Formula; Symmetry; Theory; Debye temperature from the mean phonon frequency [K]
Sr₆La₁₈Al₆S₃O₄; Fm3̄m; ML-r2SCAN meta-GGA; 255
Sr₄DyMoO₈; C2/c; ML-r²SCAN+U; 532